At the ML-DFT-r2SCAN level, amorphous Ge₁₁.₃Si₁₀.₃Ti₇.₅B₅.₁O₆₅.₈ (remark: a learned potential made the glass) shows a low-frequency dielectric constant of 6.16. At the ML-DFT-HSE06 level, Mg2MnWN4 (space group Pmn21) shows a predicted band-gap energy of 3.59 eV. According to ML-DFT-r2SCAN, LiSn₂O₃(OH)₃ (space group P1, No. 1) has a mean linear CTE at room temperature of 11.7 ppm/K. At the ML-DFT-r2SCAN level, PdZn on GaAs(110) shows an interfacial energy of 1.00 J/m2. According to ML-DFT-HSE06, Hf7SnB2P2O23 (space group I41/amd) has a predicted band-gap energy of 4.57 eV. According to ML-DFT-r2SCAN, a largely disordered AlLu/a-HfO₂ gate stack, interfacial oxygen 4.5 nm⁻² (remark: a learned potential made the glass; this method failed a lab check) has a metal gate effective work function of 3.38 eV. According to ML-DFT-HSE06, amorphous Si₁₅.₈Y₁₂.₂Al₈.₈O₆₃.₂ (remark: a learned potential made the glass) has a predicted band gap including tail states of 5.69 eV. At the ML-DFT-r2SCAN level, SbO(PO4) (space group P212121) (remark: without LO-TO splitting) shows a top zone-centre optical mode of 1153 cm⁻¹. According to ML-DFT-r2SCAN, Y₂ScRu₂ (space group Immm, No. 71) has a shear modulus μ of 30.4 GPa. At the ML model of the study of adsorption in HSE06 (starting from r2SCAN's structures) level, the (001) surface of Co6Ir4Zn9Al (space group C2/m) shows a DFT-HSE06 adsorption energy of atomic fluorine of -0.50 eV. At the ML-DFT-r2SCAN level, amorphous Si₂₈.₆Al₆.₃O₆₁.₈N₃.₃ (remark: a learned potential made the glass) shows a predicted band gap including tail states of 4.51 eV. According to ML-DFT-r2SCAN, CsBiY2O6 (space group R-3) has a clamped-ion permittivity ε_∞ computed with the r2SCAN functional of 3.43.